Machine-learning estimates, not calculations

HfO2 [Pca21], Sn on Hf's site next to interstitial Fe by surrogate hybrid DFT (HSE06) (remark: shallow levels aren't counted) -> transition level above valence band (+4/+3) 1 eV
bixbyite In2O3 [Ia-3], C on O's site next to Sb on In's site by ML-predicted hybrid DFT (HSE06) (remark: shallow levels aren't counted) -> transition level above valence band (+6/+4) 1.47 eV
monoclinic zirconia [P21/c, monoclinic], sulfur dopant on an oxygen site complexed with the iron interstitial by ML-hybrid DFT (HSE06) (remark: shallow levels aren't counted) -> transition level above valence band (+5/+4) 1.18 eV
h-boron nitride [P63/mmc, hexagonal], hafnium dopant on a boron site complexed with the iron interstitial by estimated hybrid DFT (HSE06) (remark: shallow levels aren't counted) -> transition level above valence band (+3/+2) 0.21 eV
rhombohedral LaAlO3 [R-3c], As on La's site next to interstitial H by ML-estimated hybrid DFT (HSE06) (remark: shallow levels aren't counted) -> transition level above valence band (+3/+1) 2.22 eV
monoclinic ordered Hf0.5Zr0.5O2 [Pc, monoclinic], aluminum dopant on a hafnium site complexed with a titanium dopant on a zirconium site, ordered alloy structure by ML-hybrid DFT (HSE06) (remark: shallow levels aren't counted) -> transition level above valence band (-2/-3) 5.26 eV
β-silicon nitride, strontium dopant on a silicon site complexed with an yttrium dopant on a silicon site by ML-predicted hybrid DFT (HSE06) (remark: shallow levels aren't counted) -> transition level above valence band (0/-1) 1.18 eV
cubic diamond (carbon), carbon interstitial complexed with the chromium interstitial by ML-hybrid DFT (HSE06) (remark: shallow levels aren't counted) -> transition level above valence band (+2/+1) 0.77 eV
zinc-blende gallium arsenide [F-43m, cubic], oxygen dopant on an arsenic site complexed with the copper interstitial by surrogate hybrid DFT (HSE06) (remark: shallow levels aren't counted) -> transition level above valence band (+2/0) 0.43 eV
β-gallium oxide [C2/m, monoclinic], lanthanum dopant on a gallium site complexed with the copper interstitial by surrogate hybrid DFT (HSE06) (remark: shallow levels aren't counted) -> transition level above valence band (+2/+1) 1.87 eV
hexagonal La2O3 [P-3m1], interstitial Cr next to interstitial Na by ML-predicted hybrid DFT (HSE06) (remark: shallow levels aren't counted) -> transition level above valence band (-1/-2) 5.29 eV
rutile tin dioxide [P42/mnm, tetragonal], manganese dopant on a tin site complexed with the lithium interstitial by estimated hybrid DFT (HSE06) (remark: shallow levels aren't counted) -> transition level above valence band (+1/0) 1.86 eV
cubic scandium oxide, sulfur dopant on an oxygen site complexed with a tellurium dopant on an oxygen site by estimated hybrid DFT (HSE06) (remark: shallow levels aren't counted) -> transition level above valence band (+4/+2) 1.6 eV